Compound; Symmetry; Case; Theory; Remark; Result
Al₄GeO₈; P2₁, no. 4; -; ML-r2SCAN+U; -; α_V/3 at 300 K 3.5 ppm/K
Bi7Ir(PO4)8; P1; -; ML-r2SCAN+rVV10; -; hole effective mass 15.4 m₀
GdHg8P15; P1; Li on Gd's site, in the growth that favours it most; ML-r2SCAN with HSE06 band edges; further charges may be stable; formation energy with the Fermi level at midgap 0.73 eV
LaB₆/GaN (0001) Schottky junction; -; -; ML-r2SCAN with HSE06 band edges; this method failed a lab check; n-type barrier height 0.38 eV
Ga (010) deposited on scheelite-type HfGeO₄ (001); -; -; ML-r2SCAN+rVV10; this method failed a lab check; interfacial work of separation 0.75 J m-2
Sr₂Sn (001) on top of InGa₃N₄ (010) [wurtzite (11-20)]; -; -; ML-r2SCAN+rVV10; this method failed a lab check; interfacial work of separation 1.40 J m-2
Zr₉Si₂Ni₂H₁₁; P6̄2c, no. 190; -; ML-r2SCAN; -; B_0 142 GPa
SnO₂ (100) on an AlP (110) substrate; -; -; ML-r2SCAN+rVV10 with HSE06 band edges; -; hole barrier from SnO₂ into AlP -2.44 eV
Ga₀.₆₂₅In₀.₃₇₅Sb/AlSb on GaSb(001); -; -; ML-HSE06 + SOC; this method failed a lab check; hole barrier from In₀.₃₇₅Ga₀.₆₂₅Sb into AlSb 0.57 eV
RbN₃ (112) on top of CuScO₂ (101̄0); -; -; ML-r2SCAN+rVV10; this method failed a lab check; interfacial work of separation 0.61 J m-2
hexagonal YSi₂ (101̄0)/CdO (100) Schottky contact; -; -; ML-r2SCAN+rVV10 with HSE06 band edges; this method failed a lab check; n-type barrier height -1.01 eV
SrIn₄O₆(100) surface; Cmcm, no. 63; -; ML-r2SCAN; -; work function 3.78 eV
KTlCuCl₃; Cmcm, no. 63; -; ML-HSE06; -; predicted energy band gap 3.19 eV
BaCr4Sb2O12; I4/m; -; ML-r2SCAN+U; -; hole effective mass 9.4 m₀
C₇H₁₂O₁₀SnSe; P1̄, no. 2; -; ML-HSE06; -; predicted energy band gap 3.99 eV
GdSi₂/GaN (0001) Schottky junction; -; -; ML-r2SCAN; -; interfacial energy 0.37 J m-2